According to ML-r2SCAN meta-GGA, LaYIr<sub>2</sub>P<sub>2</sub>O<sub>2</sub> (P4mm, #99) has a modulus of rigidity of 59 GPa.
At the ML-r²SCAN+rVV10 level, Ru<sub>3</sub>P (P4<sub>2</sub>/n, #86) shows a modulus of rigidity of 105 GPa.
According to ML-r²SCAN+rVV10, CaZrTa<sub>9</sub>Bi<sub>15</sub>P<sub>2</sub> (I-4m2, #119) has a modulus of rigidity of 33.8 GPa.
According to ML-r2SCAN meta-GGA, Ba<sub>2</sub>Ag<sub>5</sub>BiS<sub>6</sub> (C2, #5) has a modulus of rigidity of 16.8 GPa.